At the ML-r²SCAN level, CuP2O6 in Fd-3m shows an optical permittivity ε_opt of 2.99.

At the ML-r²SCAN level, ClH3Li4O3 in P21/m, No. 11 shows an optical permittivity ε_opt of 2.20.

According to ML-HSE06, B2Ga2O7Sr in Cmcm, No. 63 has an optical permittivity ε_opt of 2.82.

According to ML-r²SCAN, Li3(B2H7)(BH4)2 in Cmmm has an ε∞ (r2SCAN) of 2.42.

At the ML-r²SCAN level, In2PSb in I-42d, No. 122 shows an ε∞ (r2SCAN) of 12.5.

At the ML-r²SCAN level, Ge8S9Sn4Te3 in P3m1, No. 156 shows an ε∞ (r2SCAN) of 19.1.

According to ML-r²SCAN, Ca3Fe3In12Se25 in Pm, No. 6 has an ε∞ (r2SCAN) of 7.36.

At the ML-r²SCAN level, Ga3InN4 in Cm, No. 8 shows an ε∞ (r2SCAN) of 5.98.

At the ML-HSE06 level, AsKLiNa in P63mc, No. 186 shows an optical permittivity ε_opt of 5.75.

According to ML-HSE06, N3O2SeTe6Y9 in C2/m, No. 12 has an optical permittivity ε_opt of 7.28.

At the ML-r²SCAN level, Cd5SeTe4 in I-4, No. 82 shows an ε∞ (r2SCAN) of 7.34.

At the ML-r²SCAN level, Ca2CeO4 in Pbam shows an optical permittivity ε_opt of 4.11.